Estimated by a model fitted to DFT

[ML-r2SCAN+rVV10] P63/mmc K3As(0001) on R-3m Ba3As2O8(0001): W_sep = 1 J m⁻²